Surrogate-model predictions

With ML-r²SCAN with HSE06 band edges, we obtain for Zr2Rh on AlGaAs2(110) (remark: this method failed a lab check) an electron barrier of 0.70 eV.
With ML-DFT (r2SCAN), we obtain for Fe₃Ni₆Ga [No. 123] a plasma frequency of 5.29 eV.
With ML-r²SCAN with HSE06 band edges, we obtain for Se vacancy in HgAl3Sb2Se2 [P-4m2] (remark: further charges may be stable) a transition level above valence band (0/-1) of 0.83 eV.
With ML-hybrid DFT (HSE06), we obtain for ZnSnO₂ [No. 58] a predicted band gap of 2.85 eV.
With ML-DFT (r2SCAN), we obtain for CaAg₂GeS₄ [No. 111] a mean lattice thermal conductivity with one isotope of each element at 300 K by the Boltzmann equation in r2SCAN of 0.65 W/(m K).
Calculations on TbFe₉Al₄ [No. 14] with ML-DFT (r2SCAN) yield a plasma frequency of 2.92 eV.
Calculations on amorphous Ta54Si37Mg9 oxide with ML-DFT (r2SCAN) (remark: a learned potential made the glass) yield a formation energy of -2.94 eV/atom.
Calculations on Mn₇Al₁₂ [No. 2] with ML-DFT (r2SCAN) (remark: without LO-TO splitting) yield a top optical phonon of 398 cm-1.
With ML-r²SCAN+rVV10, we obtain for the Ba–Lu exchange defect in BaLuCuSe₂S [No. 63] (charge: 0) an energy to exchange two nearby atoms of 2.92 eV.
Calculations on VPd₆Al [No. 225] with ML-DFT (r2SCAN) yield an energy of formation of -0.42 eV/atom.
With ML-hybrid DFT (HSE06), we obtain for KCa₂₃Zr₃TaO₃₂ [No. 15] a predicted band gap of 5.48 eV.
With ML-r²SCAN+rVV10, we obtain for a (0 1 1)-oriented surface of PtWSe₃ [No. 6] a work function of 5.15 eV.